Machine-learned estimates follow: all values approximate what the named method would give, and none is a calculation or measurement. Some random noise has been added.

Turning to P_O-F_i in tetragonal SrTiO3 (No. 140), the ML-HSE06 E_bind (neutral pair from neutral constituents, > 0 is attractive) amounts to 1.7 eV.
The interstitial trapping energy that ML-HSE06 assigns to the defect in diamond-cubic germanium (Fd-3m, no. 227) made by adding the hafnium interstitial to a vacant site bordered by two Be in substitutional positions (remark: all defects neutral) is 2.7 eV.
Note that the ML-HSE06 pairing energy for neutral pair from neutral constituents (energy released on pairing) for Ag on Si's site next to interstitial Nb in zinc-blende SiGe (F-43m, an ordered alloy) is 1.74 eV.
ML-r2SCAN+rVV10 predicts the relaxed work of separation for a film of Ir (001) on LiTaO3 (10-10) with 5.0 titanium atoms per square nanometre at the interface (remark: this method failed a lab check: a work of adhesion's change between two substrates) to be 2.8 J/m².
